Within ML-r2SCAN+U, a (10-10)-oriented surface of Mo<sub>3</sub>O<sub>8</sub>SrZn (space group P6<sub>3</sub>mc) is found to have a surface energy γ of 1.4 J m⁻². A (001)-oriented surface of Fe<sub>4</sub>MoSiZn<sub>2</sub> (space group P4/mmm) was studied in ML-r2SCAN, where its WF equals 4.3 eV. CaCdK<sub>2</sub>P<sub>2</sub> (space group Ibam) was studied in ML-r2SCAN+rVV10, where its estimated band gap equals 1.6 eV. Mg<sub>3</sub>O<sub>8</sub>Ta<sub>2</sub> (space group C2/c) was studied in ML-r2SCAN, where its average linear thermal expansion coefficient at 300 K equals 6 ×10⁻⁶ K⁻¹. Within ML-r2SCAN+rVV10, CaMg4Te5 (space group I4/mmm) is found to have a rigidity modulus of 31 GPa. the interface between NbCr<sub>2</sub> and 4H-SiC(0001) was studied in ML-r2SCAN, where its interface energy per unit area equals 1.8 J m⁻². AtBr (space group Cmc2<sub>1</sub>) was studied in ML-HSE06, where its estimated band gap equals 2.0 eV. Within ML-r2SCAN+rVV10, monolayer Bi2Te3 on VSe2 is found to have a rigid work of separation of 0.3 J m⁻². Within ML-r2SCAN+rVV10, monolayer GaS on As(0001) is found to have a rigid work of separation of 0.2 J m⁻². the interface between TiAl(101) and δ-MoN-structured MoN(10−11) was studied in ML-r2SCAN+rVV10 (remark: this method failed a lab check), where its work of separation equals 4.1 J m⁻². The (110) surface of ReB6O12 (space group P-1) was studied in ML-r2SCAN, where its VBM depth below vacuum equals 6.3 eV. single-layer SnS<sub>2</sub> on a Pd(111) electrode was studied in ML-r2SCAN+rVV10 with HSE06 band edges (remark: this method failed a lab check), where its n-type Schottky barrier height equals 0.4 eV. Fr2SrCr3Ag3Te9 (space group P21/m) was studied in ML-HSE06, where its estimated band gap equals 0.0 eV. Within ML-GW (G0W0@HSE06), CaGeRh<sub>2</sub> (space group Fm-3m) is found to have an estimated band gap of 0.2 eV. Within ML-r2SCAN, the interface between VSb<sub>2</sub> and AlGaN<sub>2</sub>(10-10) is found to have an interface energy per unit area of 1.7 J m⁻². Within ML-HSE06, B<sub>2</sub>BaMgS<sub>5</sub> (space group P4bm) is found to have an estimated band gap of 3.5 eV. A fluorine dopant on a selenium site (F<sub>Se</sub>) in Sb<sub>2</sub>Se<sub>2</sub>Te (space group R3m) was studied in ML-r2SCAN+rVV10 with HSE06 band edges (remark: further charges may be stable), where its transition level ε(+/0) measured from the VBM equals 0.7 eV. Ge<sub>3</sub>O<sub>8</sub>Zn<sub>2</sub> (space group P4<sub>3</sub>32) was studied in ML-G0W0 with spin-orbit coupling, where its estimated band gap equals 5.2 eV. C on P's site in Ba4MgSi2P6 (space group P42/m) was studied in ML-DD-RSH-CAM (remark: further charges may be stable), where its transition level ε(+/0) measured from the VBM equals 0.2 eV. Al<sub>2</sub>InO<sub>8</sub>Rb<sub>3</sub>Sb<sub>2</sub> (space group P-3) was studied in ML-r2SCAN, where its rigidity modulus equals 27 GPa. Within ML-r2SCAN, NV<sub>3</sub> (space group Pmma) is found to have an estimated band gap of 0.0 eV. H22C27N7ClO6 (space group Cc) was studied in ML-r2SCAN+rVV10, where its electron effective mass m* equals 12 m₀. Au<sub>3</sub>FeGa<sub>4</sub>Pd<sub>14</sub>Rh (space group I4/mmm) was studied in ML-r2SCAN, where its K<sub>0</sub> equals 174 GPa. GeH<sub>4</sub>Si<sub>2</sub> (space group P2<sub>1</sub>/c) was studied in ML-r2SCAN, where its electron effective mass m* equals 0.5 m₀.